Surrogate-model predictions

Compound; Theory; Remark; Work of separation [J/m²]
Pm-3m SmRh(100) on a Pm-3m RbCaF3(100) substrate; surrogate r²SCAN+rVV10; this method failed a lab check: work of separation; 1.07
Cm ScAl3N4(010) [wurtzite (11-20)] on Pnma NaMgF3(010); surrogate r²SCAN+rVV10; -; 1.95
I4/mcm TiSb2(101) on an I-42d AgInS2(101) substrate; surrogate r²SCAN+rVV10; this method failed a lab check: work of separation; 1.05
P63/mmc La(0001) on a P63/mmc Os(0001) substrate; surrogate r²SCAN+rVV10; -; 3.74
P21/c Pd7Se2(001) on an I4/mcm Ir3Si(110) substrate; surrogate r²SCAN+rVV10; -; 3.62
Im-3m Mo(100) on an I4/mmm SrGa4(103) substrate; surrogate r²SCAN+rVV10; -; 3.16
I23 Bi12SiO20(110) on a Pmc21 ScAlN2(110) [wurtzite (10-10)] substrate; surrogate r²SCAN+rVV10; -; 2.23
P-3m1 Er2O2Se(0001) on a C2/m MgV2O6(001) substrate; surrogate r²SCAN+rVV10; -; 1.04
Fm-3m TiN(100) on a P-6m2 TaN(11-20) substrate; surrogate r²SCAN+rVV10; -; 3.4
P4/mmm CoPt(100) on a Pbam Y4C5(110) substrate; surrogate r²SCAN+rVV10; -; 3.2
Rh(001) coating on GaPO4(01−12); surrogate r²SCAN+rVV10; this method failed a lab check: a work of adhesion's change between two substrates; 1.15
Ca(111) on Ga-ended Ti2GaC(0001) (211 MAX structure); surrogate r²SCAN+rVV10; this method has passed no lab check, and failed one on pairs that react; 2.01
P4/mmm TaRu(111) on a Pm-3m TbHg(110) substrate; surrogate r²SCAN+rVV10; -; 3.31
P63/mmc Tm(10-11) on a R-3m PtCoO2(01-12) substrate; surrogate r²SCAN+rVV10; -; 4.67
Im-3m Cs(100) on a Cmcm TaB(111) substrate; surrogate r²SCAN+rVV10; -; 0.98
Fm-3m Ag(111) on a Cmcm YGe3(021) substrate; surrogate r²SCAN+rVV10; -; 1.71
P63/mmc Ti3AlC2(0001) on a Pm-3m RuAl(111) substrate; surrogate r²SCAN+rVV10; -; 5.44
Cmcm CaAg(010) on P63/mmc Ru(0001); surrogate r²SCAN+rVV10; -; 2.51
P6222 TaGe2(10-11) on a P-31m Ta2N(10-10) substrate; surrogate r²SCAN+rVV10; -; 3.34
P63/mmc Zr2InN(0001) on I41/amd YSi2(103); surrogate r²SCAN+rVV10; -; 3.35
Im-3m Li(100) on a Cmcm FeAl6(111) substrate; surrogate r²SCAN+rVV10; -; 1.74
P63/mmc NiSb(0001) on a P63/mmc Zn(0001) substrate; surrogate r²SCAN+rVV10; -; 2.57
Pnma IrGe(001) on C2/c CaAl4O7(100); surrogate r²SCAN+rVV10; this method failed a lab check: work of separation; 0.9
P21/c MoO2(100) on Pm-3m YAg(110); surrogate r²SCAN+rVV10; -; 2.65